Surrogate-model predictions

{"compound": "P-3m1 TiSe2(0001) on Pnma TcP3(100)", "method": "surrogate r2SCAN+rVV10", "remark": "this method failed a lab check: work of separation", "work of separation W_sep [J m⁻²]": 0.44}
{"compound": "TlInSe2(110) with an YGe3(010) overlayer", "method": "surrogate r2SCAN+rVV10", "remark": "this method failed a lab check: work of separation", "work of separation W_sep [J m⁻²]": 1.64}